* Cr₉Ga₉Hf₃P₂Se₃₀ in No. 36: ML-HSE06 reflectance below the gap 0.242
* Ag₂Ga₂MgS₈Zn₃ in No. 11: ML-HSE06 reflectance below the gap 0.149
* AsBi₃O₇ in No. 160: ML-r²SCAN reflectance below the gap 0.142
* Tm10Sc2TeS19O2 in R-3m: ML-r²SCAN and r²SCAN+rVV10 reflectance below the gap 0.203
* HgSb4Te7 in Pmmm: ML-HSE06 reflectance below the gap 0.450
* In₂O₇W in No. 33: ML-HSE06 reflectance below the gap 0.110
* O₅SrZn₄ in No. 87: ML-HSE06 reflectance below the gap 0.116
* Y6V15O2F46 in R32: ML-HSE06 reflectance below the gap 0.0493
* GeScSe₃ in No. 148: ML-r²SCAN+rVV10 and HSE06 reflectance below the gap 0.210
* CsAgPt3Se4 in P6/mmm: ML-r²SCAN and r²SCAN+rVV10 reflectance below the gap 0.240
* AgO₈ScW₂ in No. 13: ML-HSE06 reflectance below the gap 0.133
* As₅Mg₄P₁₅Si₁₀Zn₆ in No. 1: ML-HSE06 reflectance below the gap 0.242
* AsGe₂Mg₂N₃ in No. 5: ML-r²SCAN and r²SCAN+rVV10 reflectance below the gap 0.181
* Cr₅O₁₆P₄ in No. 2: ML-HSE06 reflectance below the gap 0.075
* CaH₂O₇P₂ in No. 15: ML-HSE06 reflectance below the gap 0.0438
* NaLiLa4O12F2 in R3: ML-r²SCAN and HSE06 reflectance below the gap 0.079
* FNb₂O₇Sb in No. 65: ML-HSE06 reflectance below the gap 0.139
* Rb3LuV2O8 in P-3m1: ML-HSE06 reflectance below the gap 0.075
* AgYO2 in R-3m: ML-HSE06 reflectance below the gap 0.117
* Ca₂Dy₆Ir₆MgO₂₄ in No. 2: ML-PBEsol+U reflectance below the gap 0.248
* GeK₃O₃ in No. 12: ML-HSE06 reflectance below the gap 0.0599
* Bi₂Br₃O₉Pb₃Sc₃ in No. 63: ML-HSE06 reflectance below the gap 0.143
* MgCd4O5 in I4/m: ML-HSE06 reflectance below the gap 0.134
* MgHg4S5 in P3m1: ML-HSE06 reflectance below the gap 0.200